# Neural-network predictions (not calculations)

amorphous Si79Ta15Ti6 oxynitride with 37% N; ML-r²SCAN (remark: a learned potential made the glass); form. energy: -2.1 eV/atom
amorphous Se50Al23Sc15La12 oxynitride with 31% N; ML-r²SCAN (remark: a learned potential made the glass); form. energy: -2.0 eV/atom
a-Si19Ge19S36Se26; ML-r2SCAN+D3 (remark: a learned potential made the glass); form. energy: -0.4 eV/atom
a-S49Si15Se36; ML-r2SCAN+D3 (remark: a learned potential made the glass); form. energy: -0.2 eV/atom
a-Ge21As17S62; ML-r2SCAN+D3 (remark: a learned potential made the glass); form. energy: -0.2 eV/atom
a-Ge28Si9Te6Se57; ML-r2SCAN+D3 (remark: a learned potential made the glass); form. energy: -0.2 eV/atom
amorphous 90.1SiO2-8.2Y2O3-1.6Al2O3 (mol%); ML-r²SCAN (remark: a learned potential made the glass); form. energy: -3.0 eV/atom
a-As60S31Se9; ML-r2SCAN+D3 (remark: a learned potential made the glass); form. energy: 0.0 eV/atom
amorphous Si68La32 oxide; ML-r²SCAN (remark: a learned potential made the glass); form. energy: -3.2 eV/atom
amorphous 59.5SiO2-19Al2O3-21.4SrO (mol%); ML-r²SCAN (remark: a learned potential made the glass); form. energy: -3.1 eV/atom
amorphous As97Nb3 oxide; ML-r²SCAN (remark: a learned potential made the glass); form. energy: -1.8 eV/atom
amorphous Ge20Ga12S54Te14; ML-r2SCAN+D3 (remark: a learned potential made the glass); form. energy: -0.3 eV/atom
amorphous 69.9SiO2-22.7La2O3-7.4TiO2 (mol%); ML-r²SCAN (remark: a learned potential made the glass); form. energy: -3.3 eV/atom
amorphous Si44Y40Ta16 oxynitride with 34% N; ML-r²SCAN (remark: a learned potential made the glass); form. energy: -2.6 eV/atom
a-As44Se48S8; ML-r2SCAN+D3 (remark: a learned potential made the glass); form. energy: 0.0 eV/atom
a-La0.53Si0.4Mg0.07O1.013N0.434; ML-r²SCAN (remark: a learned potential made the glass); form. energy: -2.8 eV/atom
amorphous 83.7GeO2-16.3Ta2O5 (mol%); ML-r²SCAN (remark: a learned potential made the glass); form. energy: -2.4 eV/atom
a-As43S37Te20; ML-r2SCAN+D3 (remark: a learned potential made the glass); form. energy: 0.0 eV/atom
amorphous 58.2SiO2-22Ta2O5-19.9Y2O3 (mol%); ML-r²SCAN (remark: a learned potential made the glass); form. energy: -3.2 eV/atom
a-Sb43S57; ML-r2SCAN+D3 (remark: a learned potential made the glass); form. energy: -0.2 eV/atom
amorphous Ga85La15 oxide; ML-r²SCAN (remark: a learned potential made the glass); form. energy: -2.5 eV/atom
amorphous 43.3SiO2-32.7MgO-17Al2O3-7TiO2 (mol%); ML-r²SCAN (remark: a learned potential made the glass); form. energy: -3.0 eV/atom
amorphous 74.2SiO2-19.5Al2O3-6.3Y2O3 (mol%); ML-r²SCAN (remark: a learned potential made the glass); form. energy: -3.1 eV/atom
amorphous 68.2SiO2-15.6Al2O3-16.2SrO (mol%); ML-r²SCAN (remark: a learned potential made the glass); form. energy: -3.1 eV/atom